{"formula": "Ga1 La3 Zn1", "sg": "Cmcm", "xc": "ML-r2SCAN", "imaginary dielectric function ε2 (interband only) at 2 eV": 24.2}
{"formula": "In1 N1 Sc2", "sg": "P63/mmc", "xc": "ML-r2SCAN", "imaginary dielectric function ε2 (interband only) at 2 eV": 13.6}
{"formula": "Ba5 Gd1 Pd4", "sg": "P4/mmm", "xc": "ML-r2SCAN", "imaginary dielectric function ε2 (interband only) at 2 eV": 12.5}
{"formula": "In2 La9 Mg1", "sg": "P4/mmm", "xc": "ML-r2SCAN", "imaginary dielectric function ε2 (interband only) at 2 eV": 20.9}